Machine-learning estimates, not calculations

Formula & Theory & Work of separation [J/m^2] \\
\hline
Fm-3m Au(111) on Fm-3m ThGe(100) & ML-predicted r2SCAN+rVV10 & 2.28 \\